- Li₂Np(PO₄)₂ in #147: ML-r²SCAN+U shifted to the HSE06 gap maximum theoretical PV efficiency for a 0.5-micrometer-thick absorber (direct absorption only) 0 %
- Na2LiGeO4 in P2/m: ML-r²SCAN shifted to the HSE06 gap maximum theoretical PV efficiency for a 0.5-micrometer-thick absorber (direct absorption only) 4 %